Rough figures, taken from calculations and perturbed at random

ZnTe [F-43m], Al on the Zn site; approximate HSE06 (remark: at or just beyond a band edge in HSE06); position of the +1/-1 level above the VBM 2 eV
wurtzite GaN, Be on Ga's site next to a vacancy of Ga; approximate HSE06 (remark: Be_Ga–v_Ga(0) can rearrange into a lower defect; Be_Ga–v_Ga can rearrange into a lower defect); binding energy with pair and constituents neutral 1.16 eV
corundum (Al2O3), Ga_Al substitution beside Ca substituting for Al; approximate HSE06; transition level above valence band (0/-1) 0.89 eV
zinc-blende GaAs, As on Ga's site next to Zn on Ga's site; approximate HSE06; binding energy (positive if they attract) (Fermi level at the valence band's top) 0.8 eV
GeO2, Sb atom at an interstitial site in the +3 charge state, α-quartz; approximate r2SCAN; activation energy for migration (along [0 0 1]) 0.69 eV
wurtzite AlN [P63mc], S-on-N substitution paired with Ti at a site normally held by Al at nearest-neighbour distance; approximate HSE06; +1/0 level, VBM-referenced 4.11 eV
monoclinic HfO2, zirconium at a hafnium site beside tungsten on the hafnium site; approximate HSE06; transition level above valence band (0/-1) 5.24 eV
α-quartz SiO2 [P3221], B_Si-Li_i complex; approximate HSE06 (remark: the host may rearrange around B_Si–Li_i(-2); some electrons of B_Si–Li_i(-2) may be the host's own; B_Si–Li_i(-2) may not be converged); transition level above valence band (0/-2) 8.04 eV